crystal	symmetry	system	functional	remark	result
tetragonal BaHgNF	P4/nmm, No. 129	-	ML-r2SCAN+rVV10	-	bulk modulus B 62 GPa
Au(001) on Sn-terminated CaSnO3(010) (orthorhombic perovskite structure)	-	-	ML-r2SCAN+rVV10 with HSE06 band edges	-	Φ_Bn 1.8 eV
melt-quenched amorphous Bi0.68Si0.32O1.66	-	-	ML-r2SCAN+rVV10	a learned potential made the glass	mass density (ρ) 7.0 g/cm^3
monoclinic La3Ga4Si4	C2/m, No. 12	neutral Si vacancy (V(Si)), Si-rich regime	ML-r²SCAN	-	formation enthalpy 0.6 eV